Surrogate-model predictions (not first-principles results)

ML-DFT-r2SCAN run on largely disordered PtV–a-HfSiO4 interface (remark: a learned potential made the glass; this method failed a lab check) finished: metal gate effective work function = 4.61 eV
ML-DFT-r2SCAN run on crystalline W3Mo–a-ZrO2 interface, interfacial oxygen 2 nm⁻² (remark: a learned potential made the glass; this method failed a lab check) finished: metal gate effective work function = 4.04 eV
ML-DFT-r2SCAN run on Zr3Ta on amorphous SiO2 (remark: a learned potential made the glass; this method failed a lab check) finished: metal gate effective work function = 3.67 eV
ML-DFT-r2SCAN run on PbZr–a-SiO2 interface (remark: a learned potential made the glass; this method failed a lab check) finished: metal gate effective work function = 4.15 eV
ML-DFT-r2SCAN run on In3Ta–a-HfSiO4 interface (remark: a learned potential made the glass; this method failed a lab check) finished: metal gate effective work function = 4.29 eV
ML-DFT-r2SCAN run on crystalline NbTa–a-HfSiO4 interface, interfacial oxygen 2 nm⁻² (remark: a learned potential made the glass; this method failed a lab check) finished: metal gate effective work function = 4.13 eV
ML-DFT-r2SCAN run on crystalline RuZn on amorphous HfSiO4 with 4.5 O/nm² between them (remark: a learned potential made the glass; this method failed a lab check) finished: metal gate effective work function = 5.38 eV
ML-DFT-r2SCAN run on crystalline W3TaN4–a-Al2O3 interface, interfacial oxygen 4.5 nm⁻² (remark: a learned potential made the glass; this method failed a lab check) finished: metal gate effective work function = 5.00 eV
ML-DFT-r2SCAN run on crystalline V3Pt–a-SiO2 interface (remark: a learned potential made the glass; this method failed a lab check) finished: metal gate effective work function = 4.20 eV
ML-DFT-r2SCAN run on crystalline Ni3Ti–a-ZrO2 interface (remark: a learned potential made the glass; this method failed a lab check) finished: metal gate effective work function = 3.95 eV
ML-DFT-r2SCAN run on largely disordered BeZn–a-ZrO2 interface, interfacial oxygen 7 nm⁻² (remark: a learned potential made the glass; this method failed a lab check) finished: metal gate effective work function = 3.78 eV
ML-DFT-r2SCAN run on crystalline ZrIrC2–a-Al2O3 interface (remark: a learned potential made the glass; this method failed a lab check) finished: metal gate effective work function = 4.22 eV